# Learned estimates of DFT results for real and hypothetical materials

Q: What does ML-r²SCAN+rVV10 with HSE06 band edges give for I4/mmm Ca4As2O(001) on P4/nmm WO3(001)?
A: The valence band offset E_v(Ca4As2O) − E_v(WO3) is 2.2 eV.

Q: What does ML-HSE06 give for AcLa3H4Br8O4 [#11]?
A: The high-frequency dielectric constant is 3.5.

Task: estimate the ML-r2SCAN result for the (10-10) surface of Li4HfN2 [P63/mmc].
Answer: surface energy σ 0.5 J m-2

Q: What does ML-r²SCAN+rVV10 with HSE06 band edges give for the CuAlTe2(110)/cubic C(111) heterointerface, lattice match 4?
A: The valence band offset E_v(CuAlTe2) − E_v(C) is 0.5 eV.

Task: estimate the ML-r²SCAN+rVV10 result for RuB2(100) covered by Nb3Au(110), lattice match 4 (remark: this method failed a lab check).
Answer: interface separation energy 4.9 J m-2

Q: What does ML-r²SCAN and r²SCAN+rVV10 give for silver copper tantalum sulfide (AgCu2TaS4) [#111]?
A: The high-frequency dielectric constant is 5.3.

Q: What does ML-r²SCAN+rVV10 give for a neutral vacant lanthanum site (VLa) in intermetallic YLa4Ag [#216] (at the La-rich extreme)?
A: The ΔE_f is 1.4 eV.

Q: What does ML-HSE06 give for AlMoS3 [R-3]?
A: The predicted E_g is 1.6 eV.